Al₂YLi₂BO₇ (P1, triclinic)
functional: ML-HSE06, on the structure from r2SCAN+U
high-frequency dielectric constant: 2.89

CdSnO3 (Pnma)
functional: ML-r2SCANh
high-frequency dielectric constant: 4.38

Ca2SnGeS4 (P31)
functional: ML-hybrid DFT (HSE06)
high-frequency dielectric constant: 7.87

CsAt₂Se (Pnma, orthorhombic)
functional: ML-hybrid DFT (HSE06)
high-frequency dielectric constant: 5.21

Zn4O7F5 (P1)
functional: ML-r2SCAN+U and HSE06
high-frequency dielectric constant: 2.71

AgGaMg₂Ge₂S₆ (C2/c, monoclinic)
functional: ML-DFT (r2SCAN)
high-frequency dielectric constant: 6.73

Ag₃BiRu₂S₆O₂₄ (R3m, rhombohedral)
functional: ML-hybrid DFT (HSE06)
high-frequency dielectric constant: 3.26

ZnRaOTe (P6₃cm, hexagonal)
functional: ML-hybrid DFT (HSE06)
high-frequency dielectric constant: 5.30